crystal & space group & theory & imaginary part of the interband dielectric function at 0.75 eV \\
\hline
Mn$_4$NbCoMoPd$_5$ & F-43m & ML-r2SCAN & 53 \\
YbY$_6$Tl$_3$Ga$_4$Cu$_6$ & Pmm2 & ML-r2SCAN & 38.3 \\
La$_2$SrPd$_4$Ge$_3$ & P-4m2 & ML-r2SCAN & 39.0 \\
La$_8$SnGeRhAu$_4$ & P3m1 & ML-r2SCAN & 43.5 \\
ZrCo$_3$ & P6$_3$/mmc & ML-r2SCAN & 49.8 \\
CaMoSi & P-6m2 & ML-r2SCAN & 16.9 \\
Hf$_2$Cu$_2$P$_3$ & C2/m & ML-r2SCAN & 28.6 \\
CrFeCu2F12 & R-3m & ML-r2SCAN & 2.14 \\
NbPdPt$_2$ & Pmmn & ML-r2SCAN & 30.3 \\
Y4Ru2Rh & R-3m & ML-r2SCAN & 52 \\
Sr$_3$Ir$_2$P$_3$ & Cmcm & ML-r2SCAN & 22.3 \\
Ga$_3$Ge$_2$Pt$_4$Au$_4$F$_2$ & P-4m2 & ML-r2SCAN & 35.0 \\
Ti12Ge2Pd2Pt & P-62m & ML-r2SCAN & 54 \\
CuNi6Co4 & P-6m2 & ML-r2SCAN & 49.7 \\
ZrCuBi & P4/nmm & ML-r²SCAN+rVV10 & 30.4 \\
ScAuRh$_2$Al & Imm2 & ML-r2SCAN & 34.4 \\
YMo$_6$Te$_8$ & P2/m & ML-r2SCAN & 5.7 \\
Pd$_3$Pt$_2$ & R-3m & ML-r2SCAN & 71 \\
Y$_2$ZnSi & P2$_1$/m & ML-r2SCAN & 27.0 \\
Ba6Pd2Au & Pmm2 & ML-r2SCAN & 30.5 \\
Ir$_2$Pd$_4$Rh$_3$Au$_6$ & P-3m1 & ML-r2SCAN & 94 \\
Ba$_2$Al$_2$Rh & R-3m & ML-r²SCAN+rVV10 & 27.3 \\
Ti$_2$AsSeS & R-3m & ML-r²SCAN+rVV10 & 20.6 \\
Ba$_2$Ni$_6$InBi & C2/m & ML-r2SCAN & 43.0 \\
Ca$_2$GaSi & Amm2 & ML-r2SCAN & 4.12 \\
Sc$_4$ZrSr & P2$_1$/m & ML-r2SCAN & 40.5 \\
SrScBi & I4/mmm & ML-r²SCAN+rVV10 & 10.0 \\
Ca2B8Sb4P7 & P-6 & ML-r2SCAN & 3.38 \\
Y$_3$Pd$_{12}$Hf & P4/mmm & ML-r2SCAN & 8.9 \\
Y$_3$Au$_4$Si$_4$ & Immm & ML-r2SCAN & 25.5 \\
Sr$_8$MgPd$_2$ & C2/m & ML-r2SCAN & 42.0 \\
Ba$_5$Sc$_2$Ni$_2$Sb$_6$ & I4/mmm & ML-r²SCAN+rVV10 & 6.2 \\